Surrogate-model predictions

| compound | functional | remark | work of separation W_sep [J/m²] |
|---|---|---|---|
| Bi2MoO6(110) [Pca21]/zinc selenide (100) [F-43m] stack | ML-predicted r²SCAN+rVV10 | - | 0.6 |
| V6Si5(010) [Ibam]/aluminum(111) [Fm-3m] stack | ML-predicted r²SCAN+rVV10 | - | 3.1 |
| chromium(100) [Im-3m]/Ca4As2O(103) [I4/mmm] stack | ML-predicted r²SCAN+rVV10 | this method failed a lab check: work of separation | 1.5 |
| I41md NbP(001) on Fm-3m ScSe(100) | ML-predicted r²SCAN+rVV10 | - | 2 |
| silicon(100) [Fd-3m]/yttrium nitride (100) [Fm-3m] stack | ML-predicted r²SCAN+rVV10 | - | 1.5 |
| interface between palladium(111) and Ga-terminated Ti2GaC(0001) (211 MAX structure) | ML-predicted r²SCAN+rVV10 | this method has passed no lab check, and failed one on pairs that react | 4.3 |
| Fm-3m Au(111) on R-3 CrGeTe3(0001) | ML-predicted r²SCAN+rVV10 | this method failed a lab check: work of separation | 0.7 |
| interface between nickel monoaluminide (110) and iridium monosilicide (011) (MnP structure) | ML-predicted r²SCAN+rVV10 | this method has passed no lab check, and failed one on pairs that react | 2.9 |
| I-4 ZnIn2Te4(100) on P4/nmm BaHCl(001) | ML-predicted r²SCAN+rVV10 | - | 0.2 |
| silver(100) [Fm-3m]/potassium lutetium sulfide (10-14) [R-3m] stack | ML-predicted r²SCAN+rVV10 | this method failed a lab check: work of separation | 0.7 |
| Pd16S7(110) [I-43m]/LaZn(110) [Pm-3m] stack | ML-predicted r²SCAN+rVV10 | - | 3.3 |
| Y3Ge5(010) [Fdd2]/lithium(110) [Im-3m] stack | ML-predicted r²SCAN+rVV10 | - | 1.5 |
| F-43m GaSb(110) on R-3m RbLaS2(0001) | ML-predicted r²SCAN+rVV10 | - | 0.2 |
| V3Sb(110) [Pm-3n]/palladium(110) [Fm-3m] stack | ML-predicted r²SCAN+rVV10 | - | 5.9 |
| tantalum iridium telluride (001) [Pmn21]/bismuth iridate (111) [Fd-3m] stack | ML-predicted r²SCAN+rVV10 | - | 1 |
| AuZn(111) [Pm-3m]/potassium bismuthide (0001) [P63/mmc] stack | ML-predicted r²SCAN+rVV10 | this method failed a lab check: work of separation | 1.1 |